* orthorhombic Sn4Hf7LiTe12 [Cmm2, No. 35]: ML-r2SCAN elastic constant (C12) 32 GPa
* rhombohedral GeSb6Se10 [R-3m, No. 166]: ML-r2SCAN+rVV10 elastic constant (C12) 26 GPa
* trigonal Ti4Ca2ON [P-3m1, No. 164]: ML-r2SCAN elastic constant (C12) 50 GPa
* rhombohedral Zr2GeN [R-3m, No. 166]: ML-r2SCAN elastic constant (C12) 116 GPa
* triclinic HfCu2O5 [P1, No. 1]: ML-r2SCAN elastic constant (C12) 97 GPa
* tetragonal Pt2BaAs2 [I4/mmm, No. 139]: ML-r2SCAN elastic constant (C12) 52 GPa
* monoclinic TiOF2 [P2_1, No. 4]: ML-r2SCAN+rVV10 elastic constant (C12) 21 GPa
* InAs2Se4 [Pnma]: ML-r2SCAN+rVV10 elastic constant (C12) 22 GPa
* orthorhombic Cu3NiLa4 [Cmmm, No. 65]: ML-r2SCAN elastic constant (C12) 42 GPa
* monoclinic CoCa2TeO6 [P2_1/c, No. 14]: ML-r2SCAN+U elastic constant (C12) 111 GPa
* ZrIrCuMg [Cmm2]: ML-r2SCAN elastic constant (C12) 98 GPa
* orthorhombic Pt3Pd3Sn7In18 [Amm2, No. 38]: ML-r2SCAN elastic constant (C12) 54 GPa
* cubic In16Pd15 [Fm-3m, No. 225]: ML-r2SCAN elastic constant (C12) 111 GPa
* orthorhombic TaMnTe2 [Cmce, No. 64]: ML-r2SCAN+rVV10 elastic constant (C12) 15 GPa
* orthorhombic Mg2Sc8Zn3Ge3Bi2C4 [Pma2, No. 28]: ML-r2SCAN elastic constant (C12) 48 GPa
* monoclinic Y3GdLa8Cl4O16 [Pc, No. 7]: ML-r2SCAN elastic constant (C12) 69 GPa
* tetragonal Ti4SePd3 [I4/mmm, No. 139]: ML-r2SCAN elastic constant (C12) 99 GPa
* monoclinic Ru2ZnRa6O12 [C2/m, No. 12]: ML-r2SCAN elastic constant (C12) 67 GPa
* hexagonal Mg3PtCo2Hf3 [P-62m, No. 189]: ML-r2SCAN elastic constant (C12) 84 GPa
* tetragonal CoZnSe2 [I-42d, No. 122]: ML-r2SCAN+rVV10 elastic constant (C12) 54 GPa
* rhombohedral Zn2Ir7La3 [R-3m, No. 166]: ML-r2SCAN elastic constant (C12) 141 GPa
* AuNbPt2 [P4/mmm]: ML-r2SCAN elastic constant (C12) 137 GPa
* rhombohedral Ni2P4WC8N4 [R3m, No. 160]: ML-r2SCAN elastic constant (C12) 39 GPa
* cubic Be9Al7 [F-43m, No. 216]: ML-r2SCAN elastic constant (C12) 48 GPa
* tetragonal InPd7As2 [I4/mmm, No. 139]: ML-r2SCAN elastic constant (C12) 132 GPa
* Cs2Se [C2/m]: ML-r2SCAN+rVV10 elastic constant (C12) 9 GPa
* monoclinic Hf2BeS4 [C2/m, No. 12]: ML-r2SCAN elastic constant (C12) 42 GPa
* orthorhombic Ni2GaPt [C222_1, No. 20]: ML-r2SCAN elastic constant (C12) 172 GPa
* tetragonal V22H4Pd8Rh2Pb [I4/mmm, No. 139]: ML-r2SCAN elastic constant (C12) 101 GPa
* Ba9Sr21Al10Mo2 [P4/mbm]: ML-r2SCAN elastic constant (C12) 10 GPa
* CaY5N6 [C2/m]: ML-r2SCAN elastic constant (C12) 89 GPa
* hexagonal Co2B [P6_222, No. 180]: ML-r2SCAN elastic constant (C12) 192 GPa